Learned estimates of DFT results for possibly hypothetical materials (not first-principles results)

monoclinic MgGeAsP (space group Cc, no. 9) was studied in ML-r2SCAN+rVV10 and r2SCAN, where its maximum longitudinal piezoelectric strain coefficient equals 2 pC/N. cubic Cd3BeSe4 (space group P-43m, no. 215) was studied in ML-r2SCAN+rVV10 and r2SCAN, where its maximum longitudinal piezoelectric strain coefficient equals 3 pC/N.